# A fitted model's guesses for known or invented materials (not calculations)

ML-r2SCAN meta-GGA gives hexagonal MoCuP2 (No. 194) a resistivity ρ at 300 K of 26 μΩ cm. ML-r2SCAN meta-GGA gives the AlIn/a-HfO2 interface (remark: a learned potential made the glass) a work per unit area to separate the interface without relaxation of 1.4 J/m2. ML-r²SCAN+rVV10 predicts that cubic V3Ge(100) grown on orthorhombic Rb2PtS2(011) (remark: this method failed a lab check) has a work of separation W_sep of 1.2 J/m2. ML-r2SCAN meta-GGA gives the β-Ga2O3(100)–HfRh3 interface an areal energy density of the interface of 0.1 J/m2. ML-r²SCAN with HSE06's shift predicts that a-Ga0.06Si0.25Te0.05S0.64 (remark: a learned potential made the glass; this method failed a lab check) has a predicted optical band gap E_g from the Tauc plot of 2.4 eV. ML-r2SCAN meta-GGA gives hexagonal HSi2O3N (No. 182) a hole mass of 4 mₑ. ML-r2SCAN meta-GGA gives tetragonal Ti4MnInGa2 (No. 123) an E_form of -0.3 eV atom⁻¹. ML-HSE06 + spin-orbit coupling gives In0.5Ga0.5As0.5P0.5/GaAs0.8125P0.1875 on GaAs(001) (remark: this method failed a lab check) a conduction-band edge of GaAs0.8125P0.1875 above that of In0.5Ga0.5As0.5P0.5 of 0.2 eV.